ML estimates for real and hypothetical materials:

We ran ML-r2SCAN, quasi-harmonic to first order on cubic TiCoMnGa intermetallic (F-43m, cubic) and found that its r²SCAN orientation-averaged coefficient of linear thermal expansion at 300 K is 13.4 ppm/°C. We ran ML-DFT-HSE06 on Cs2BeS2 (Ibam) and found that its ion-clamped dielectric constant is 3.66. We ran an ML model of the study of adsorption in HSE06 (starting from r2SCAN's structures) on the (0001) surface plane of hexagonal W₃Ti₂Au₄ intermetallic (P6₃/mmc, hexagonal) and found that its HSE06 ΔE_ads(H) is 0.15 eV. When tetragonal gold sulfide (Au₅S₄) (I-42m, tetragonal) is calculated with ML-DFT-r2SCAN, the modulus of rigidity (G) is 12.8 GPa. When the rock-salt YO(111) surface is calculated with ML-DFT-r2SCAN, the work function is 3.60 eV. We ran ML-r2SCAN+rVV10 on monoclinic Cd₄Ge₃S₉O (Cm, monoclinic) and found that its modulus of rigidity (G) is 14.3 GPa. When Si incorporated on the Ge sublattice in orthorhombic CaGe₂O₅ is calculated with ML-r2SCAN with HSE06 band edges (remark: further charges may be stable), the (-/0) CTL above the VBM is 5.18 eV. We ran ML-BEEF-vdW, on RPBE's structures on the (201) surface plane of tetragonal Tm₂Au₂Sn intermetallic (P4/mbm, tetragonal) and found that its adsorption energy ΔE_ads of CO calculated with the BEEF-vdW functional is -0.85 eV. We ran ML-DFT-r2SCAN on tetragonal calcium cadmium manganese selenide (CaCd₂MnSe₄) (I4/mmm, tetragonal) (at 300 kelvin) and found that its κ_L (isotopically pure) is 1.67 W/(m K). We ran ML-DFT-HSE06 on the (111) surface plane of cubic cesium palladium bromide (Cs₂PdBr₆) (Fm-3m, cubic) (from the bulk band edges) and found that its IP is 6.90 eV. When cubic CaAgAuIn intermetallic (F-43m, cubic) is calculated with ML-DFT-r2SCAN, the predicted E_g is 0.00 eV. When a neutral S-site vacancy in monoclinic Zn₁₀RhSe₃S₉ (P2₁, monoclinic) (under sulfur-rich conditions) is calculated with ML-r2SCAN+rVV10, the defect formation enthalpy ΔH_f is 2.61 eV. When Ga and Ge on each other's sites in orthorhombic Ga₂GeO₅ (Cmcm, orthorhombic) (charge: 0) is calculated with ML-DFT-r2SCAN, the formation energy of a close antisite pair is 0.32 eV. When In₀.₂₅Al₀.₂₅Ga₀.₅As/AlAsSb (Sb content 12.5%) on a (110) GaAs₀.₈₁₂₅P₀.₁₈₇₅ substrate is calculated with ML-HSE06 + SOC (remark: this method failed a lab check), the barrier height for electrons going from In₀.₂₅Al₀.₂₅Ga₀.₅As to AlAs₀.₈₇₅Sb₀.₁₂₅ is -0.17 eV. We ran ML-DFT-HSE06 on triclinic Ca₈Ta₄CrGa₃O₂₄ (P-1, triclinic) and found that its ion-clamped dielectric constant is 4.06. We ran ML-DFT-r2SCAN on the (015) surface plane of orthorhombic cobalt palladium thallium hydride (CoPd₂TlH) (Pmmm, orthorhombic) and found that its work function is 4.42 eV. When monoclinic Y₂CS (C2/c, monoclinic) is calculated with ML-DFT-r2SCAN, the B_0 is 108 GPa. We ran ML-DFT-HSE06 on Lu vacancy in LuTaO4 (C2/c) (remark: further charges may be stable) and found that its (-/0) CTL above the VBM is 1.28 eV. When amorphous B₄Mo₂₁N₂₄Zr₅₁ is calculated with ML-DFT-r2SCAN (remark: a learned potential made the glass; the modulus is about 15% above a fully relaxed glass's), the tensile modulus is 147 GPa. When monoclinic calcium manganese oxide (CaMn₃O₆) (Cc, monoclinic) is calculated with ML-r2SCAN+U, the electron effective mass is 3.9 mₑ. When the Ag (110)/1L-GeSe junction is calculated with ML-r2SCAN+rVV10, the unrelaxed work of separation W_sep is 0.97 J/m^2. We ran ML-r2SCAN+rVV10 with HSE06 band edges on monolayer BiOI on Pt3Sn(111) (remark: this method failed a lab check) and found that its electron barrier height is 0.02 eV. We ran ML-DFT-r2SCAN on In14GaBi (P4/mmm) and found that its mean linear CTE at 300 K is 24.9 ppm/°C. We ran ML-DFT-r2SCAN on a dilute Mo solute in cubic Nb (Im-3m, cubic) and found that its enthalpy of solution from the pure element is -0.27 eV. We ran ML-DFT-r2SCAN on tetragonal ordered Mg₀.₂₅Zn₀.₇₅Pd (P4/mmm, tetragonal) and found that its predicted E_g is 0.00 eV. When a neutral C-site vacancy in trigonal dysprosium tantalum carbide (DyTaC₂) (P-3, trigonal) (under carbon-rich conditions) is calculated with ML-DFT-r2SCAN, the defect formation enthalpy ΔH_f is 0.80 eV. We ran ML-DFT-HSE06 on amorphous Si₀.₉₁Al₀.₀₉O₁.₉₅₅ (remark: a learned potential made the glass) and found that its predicted band gap (tail states included) is 6.26 eV. We ran ML-r2SCAN+rVV10 on RbNa2Cu3As2 (R-3m) (at 300 K) and found that its κ_L (isotopically pure) is 1.34 W/(m K). When the (101) surface of Cd6TaO8 (I422) is calculated with ML-DFT-r2SCAN, the γ_surf is 0.57 J/m^2. When the crystalline Mo₃TaN₄/a-SiO₂ interface is calculated with ML-DFT-r2SCAN (remark: a learned potential made the glass), the unrelaxed work of separation is 0.95 J/m^2. When amorphous Zn₀.₆₉Hf₀.₃₁O₁.₃₁ is calculated with ML-DFT-r2SCAN (remark: a learned potential made the glass), the static dielectric constant ε_0 is 15.6. We ran ML-r2SCAN+rVV10 on Cmcm ZrSi2(010) on Fm-3m NiO(100) (remark: this method failed a lab check) and found that its work of separation (WoS) is 2.46 J/m^2.